Crystal & Symmetry & Theory & Result \\
\hline
Sn6Rh4Ca & I-42m & ML-r2SCAN & ε″ (interband, 0.5 eV) 25 \\
HgNi2F6 & Immm & ML-r2SCAN & estimated smallest valence-to-conduction band separation at the same k-point 2.0 eV \\